NbZnCoNi5 intermetallic (Pmm2, No. 25) by ML-r²SCAN -> density 9.2 g/cm³
Ca4Se3O10 (I4/mmm, No. 139) by ML-r²SCAN -> density 3.96 g/cm³